Machine-learning estimates, not calculations

When a C_i-S_O pair in monoclinic HfO2 is calculated with estimated hybrid DFT (HSE06) (remark: shallow levels aren't counted), the E(0/−2) - E_VBM is 3.77 eV.
We ran ML-hybrid DFT (HSE06) on a C_i-Se_O pair in monoclinic Ga2O3 (remark: shallow levels aren't counted) and found that its E(+4/+2) - E_VBM is 0.98 eV.